Neural-network predictions for known or invented materials (not simulated directly):

We ran ML-HSE06 + spin-orbit coupling on In0.1875Al0.125Ga0.6875As0.125P0.875/AlAs0.0625P0.9375 on GaAs(001) (remark: this method failed a lab check) and found that its conduction band offset (AlAs₀.₀₆₂₅P₀.₉₃₇₅ relative to In₀.₁₈₇₅Al₀.₁₂₅Ga₀.₆₈₇₅As₀.₁₂₅P₀.₈₇₅) is -0.51 eV.